# Machine-learning estimates for real and hypothetical materials (not simulated directly)

ML-r2SCAN+rVV10 gives orthorhombic GeTe2 (germanium ditelluride) in Fdd2 (at 300 K) an isotopically pure lattice thermal conductivity of 0.3 W/(m K).

ML-r2SCAN meta-GGA gives orthorhombic CdZn3O4 in Pmmn (at 300 K) an isotopically pure lattice thermal conductivity of 12 W/(m K).